ML-r2SCAN+rVV10 gives NpOBr [P4/nmm] a hole effective mass mh* in the (001) plane of 8 m0.